Surrogate-model predictions

Q: What does surrogate HSE06 give for the P_As-Be_i pair in zinc-blende GaAs?
A: The binding energy (positive if they attract) (P_As(0) + Be_i(0) → P_As–Be_i(0)) is 0.27 eV.

Q: What does ML-predicted HSE06 give for a Ni_i interstitial beside C in place of one O atom in anatase TiO2 (remark: shallow levels aren't counted)?
A: The transition level below conduction band (+5/+4) is 0.98 eV.

Q: What does ML-predicted r2SCAN give for Y_Zn + V_Zn complex in the -1 charge state in ZnS (zinc-blende)?
A: The kinetic barrier to long-range diffusion is 1.67 eV.

Q: What does surrogate HSE06 give for a tin atom occupying an aluminum lattice site next to interstitial vanadium in alpha-Al$_2$O$_3$?
A: The binding energy (positive if they attract) (Sn_Al(-1) + vanadium_i(-1) → Sn_Al–vanadium_i(-2)) is 1.09 eV.